Surrogate-model predictions

zinc-blende SiGe, Sb on Si's site next to interstitial H, an ordered alloy by surrogate HSE06 (remark: shallow levels aren't counted) => energy of the +2/0 transition above the valence band top 0.06 eV
wurtzite GaN, one C atom in an interstitial position with the W_Ga substitutional defect as its nearest neighbour by ML-predicted HSE06 (remark: shallow levels aren't counted) => energy of the +3/+2 transition above the valence band top 0.97 eV